LiMgAs (space group P4/mmm) was studied in ML-DFT-r2SCAN, where its electron effective mass along c equals 0.40 m_0. Within ML-DFT-r2SCAN, K2Mo3S4 (space group R-3) is found to have an electron effective mass along c of 2.29 m_0. Sr₂InLaO₆ (space group R3̄) was studied in ML-DFT-r2SCAN, where its electron effective mass along c equals 2.08 m_0. CsNaMg₂As₂ (space group P4mm) was studied in ML-r2SCAN+rVV10, where its electron effective mass along c equals 0.216 m_0.